# Values estimated by a neural network

Crystal, Symmetry, Method, Shear modulus G [GPa]
triclinic Mo2Cr2AlLiO8, "P-1, no. 2", ML-r2SCAN+U, 79
triclinic Co2LiO4, "P1, no. 1", ML-r2SCAN+U, 68